Calculated results with some random noise added

When the Ge_Al-V_Al complex in alpha-Al2O3 is calculated with approximate HSE06 (remark: Ge_Al–v_Al(+2) can rearrange into a lower defect; the host may rearrange around Ge_Al–v_Al(+2); Ge_Al–v_Al can rearrange into a lower defect; v_Al(+3) can rearrange into a lower defect; the host may rearrange around v_Al(+3); v_Al can rearrange into a lower defect), the equilibrium binding energy at the valence band's top is -0.41 eV.

We ran approximate HSE06 on the B_Ge-S_Ge complex in diamond-cubic Ge (space group Fd-3m) and found that its binding energy with pair and constituents neutral is 0.37 eV.

We ran approximate HSE06 on interstitial Zn diffusion in ZrO2 (space group P21/c) (monoclinic, charge +2) and found that its migration barrier (within the (1 0 0) plane) is 1.66 eV.

We ran approximate HSE06 on the Be_Al-H_i complex in wurtzite AlN and found that its transition level for 0/-2 relative to the VBM is 4.27 eV.

When Fe at an interstitial site and Au at a site normally held by Si on neighbouring sites in Si-I is calculated with approximate HSE06 (remark: at or just beyond a band edge in HSE06), the +2/+1 thermodynamic level (from VBM) is -0.14 eV.

We ran approximate HSE06 on Y on Hf's site next to a vacancy of O in hafnon (HfSiO4) and found that its fixed-charge binding energy for Y_Hf(-1) + v_O(0) → Y_Hf–v_O(-1) is 0.84 eV.

When the first-neighbour pair formed by a vacant Hf site and F occupying one O site in polar orthorhombic HfO2 is calculated with approximate HSE06 (remark: F_O–v_Hf can rearrange into a lower defect), the -1/-3 ionization level above the VBM is 1.79 eV.

When one S atom in place of a host N atom next to the Mn_Ga substitutional defect in wurtzite GaN is calculated with approximate HSE06, the thermodynamic +1/0 level above the valence band is 0.97 eV.

We ran approximate HSE06 on a vacancy of Mg next to a vacancy of O in rock-salt MgO and found that its energy released by the reaction v_Mg(-2) + v_O(0) → v_Mg–v_O(-2) is 0.53 eV.

We ran approximate HSE06 on Cd on In's site next to O on P's site in cubic InP (space group F-43m) and found that its charge-neutral pair binding energy is 1.88 eV.

When a complex of the N_O substitutional defect and the As-on-Ge substitution at nearest-neighbour separation in rutile GeO2 (space group P42/mnm) is calculated with approximate HSE06 (remark: As_Ge–N_O(+4) has rearranged away from the named sites; As_Ge–N_O(+4) may not be converged), the transition level above valence band (+4/+1) is 0.27 eV.

We ran approximate HSE06 on Mg occupying one Zn site directly beside the Ag_Zn substitutional defect in wurtzite ZnO and found that its binding energy of the pair in charge state +1 is -0.14 eV.

When W on In's site next to Zn on Ga's site in crystalline InGaZnO4, with Ga and Zn ordered in rows is calculated with approximate HSE06, the transition level above valence band (+2/+1) is 1.96 eV.

When one Si atom in place of a host Hf atom as a nearest neighbour of W occupying one Hf site in Hf0.5Zr0.5O2 in hafnia's polar orthorhombic form, with Hf and Zr in alternate (001) planes is calculated with approximate HSE06 (remark: some electrons of Si_Hf–W_Hf(-3) may be the host's own), the charge transition level (-1/-3) below the conduction band minimum is 0.89 eV.

When Cd substituting for Ga with a vacant P site as its nearest neighbour in cubic GaP is calculated with approximate HSE06, the position of the -1/-2 level above the VBM is 1.4 eV.

We ran approximate HSE06 on the O_i-O_i complex in beta-Ga2O3 and found that its stabilization energy of the pair in O_i(-2) + O_i(0) → O_i–O_i(-2) is 0.84 eV.

When migration of interstitial Co in Y3Al5O12 (space group Ia-3d) (garnet, charge +3, unpaired electrons: 4) is calculated with approximate r2SCAN, the migration barrier (in all three dimensions) is 1.24 eV.

We ran approximate HSE06 on a nearest-neighbor pair of a Ta atom occupying a W site and O substituting for Se in 2H-WSe2 (space group P63/mmc) and found that its binding energy for E_F pinned at the valence band's top is 0.16 eV.

When the N_O-N_O pair in hexagonal La2O3 is calculated with approximate HSE06 (remark: N_O–N_O(+4) may not be converged; a level of N_O–N_O may be missing), the energy of the +4/+3 transition below the conduction band bottom is 3.76 eV.

When the Si vacancy next to substitutional vanadium on the Si site in 4H-silicon carbide is calculated with approximate HSE06 (remark: vanadium_Si–v_Si(-4) may not be converged; vanadium_Si–v_Si can rearrange into a lower defect; v_Si can rearrange into a lower defect), the binding energy (positive if they attract) (vanadium_Si(-1) + v_Si(-3) → vanadium_Si–v_Si(-4)) is -0.16 eV.

When a F_O substitution next to Si at an Y site in bixbyite Y2O3 is calculated with approximate HSE06, the thermodynamic +2/0 level above the valence band is 3.92 eV.

When P on C's site next to a vacancy of C in diamond is calculated with approximate HSE06, the binding energy at E_F = the valence band's top is 2.47 eV.

When Ru migration by the interstitial mechanism in Sc2O3 (space group Ia-3) (bixbyite, charge +2) is calculated with approximate HSE06 (remark: At the highest saddle the closed shell isn't the lowest electronic state; If the spin changes on the way, to 2 unpaired electrons, the barrier in r2SCAN could be as low as 3.01 eV; If the spin changes on the way, to 2 unpaired electrons, the barrier in HSE06 could be as low as 3.08 eV), the migration energy (in all three dimensions) is 3.93 eV.

We ran approximate HSE06 on a nearest-neighbor pair of a H atom at an interstitial site and a vacant O site in anatase TiO2 (remark: the atom fills the vacancy) and found that its +3/+1 level, VBM-referenced is 3.16 eV.